{"compound": "C₁₆H₆AuCeF₁₀As₂", "space_group": "P1", "method": "ML-r2SCAN", "r2SCAN gap without SOC [eV]": 1.57}
{"compound": "La3GdCo", "space_group": "Pm-3m", "method": "ML-r2SCAN+rVV10", "interband ε2 averaged over 800–2500 nm": 40.6}
{"compound": "Sr₂TiO₄", "space_group": "P4₂/ncm", "method": "ML-r2SCAN", "hole effective mass in the ab plane [m_0]": 3.4}
{"compound": "SrTiO₃(110)/ZnSnP₂(110) junction", "method": "ML-r2SCAN+rVV10", "interfacial dipole energy [eV]": -1.23}
{"compound": "Nd₃SmPa₄O₁₆", "space_group": "P-4m2", "method": "ML-r2SCAN shifted to the HSE06 gap", "direct absorption edge (α = 10 μm⁻¹) [eV]": 5.24}
{"compound": "Cs₃RbBe₂H₈", "space_group": "P-3m1", "method": "ML-r2SCAN", "predicted minimum direct band gap with spin-orbit coupling [eV]": 4.50}
{"compound": "MnAl4B2O10", "space_group": "P21/c", "method": "ML-r2SCAN+U and PBEsol+U", "position of the strongest infrared absorption band [cm⁻¹]": 898}
{"compound": "ZnCH₂", "space_group": "R-3m", "method": "ML-r2SCAN", "elastic modulus c33 [GPa]": 63}
{"compound": "Tl₃GaF₆", "space_group": "Fmmm", "method": "ML-r2SCAN shifted to the HSE06 gap", "ideal solar cell efficiency for a 0.5 μm thick absorber with direct absorption only [%]": 0.0}
{"compound": "MnCoB", "space_group": "Fddd", "method": "ML-r2SCAN", "volume-specific absorption cross-section σ_abs/V of a small sphere in H₂O (700–1350 nm) [μm²/μm³]": 4.39}
{"compound": "Zr₂Mn₄Ge₂P", "space_group": "Cm", "method": "ML-r2SCAN", "imaginary part of the dielectric constant due to interband transitions at 1.5 eV": 25.9}
{"compound": "Ca₂Au₄InGa₃", "space_group": "P-4m2", "method": "ML-r2SCAN", "R(650 nm) [%]": 70.1}
{"compound": "Mg₃Ag₄Cr₄", "space_group": "Immm", "method": "ML-r2SCAN", "Re(ε) at 633 nm": -6.8}
{"compound": "melt-quenched amorphous 38.9B₂O₃–43.1SiO₂–18.1GeO₂ (mol%)", "method": "ML-r2SCAN+rVV10", "remark": "a learned potential made the glass", "cation coordination number (mean)": 3.44}
{"compound": "Sr₂ZrSnO₆", "space_group": "Cc", "method": "ML-r2SCAN shifted to the HSE06 gap", "ideal solar cell efficiency for a 0.5 μm thick absorber with direct absorption only [%]": 0.0}
{"compound": "Mg₂Al₃B₃Se₂N₆", "space_group": "C2/c", "method": "ML-r2SCAN", "Debye temperature [K]": 551}